Estimated by a model fitted to DFT

Compound	Space group	Case	Theory	Result
ordered Hf0.5Zr0.5O2	Pc, no. 7	nearest-neighbor C_i–N_O pair, an ordered alloy	ML-predicted HSE06	binding energy Eb (N_O[−] + C_i[2−] → (N_O–C_i)[3−], positive if bound) -0.07 eV
tungstenite (WS2)	P6_3/mmc, no. 194	nearest-neighbor Cr_i–Cd_W pair	ML-estimated HSE06	binding energy Eb (neutral defects, positive if bound) 3.35 eV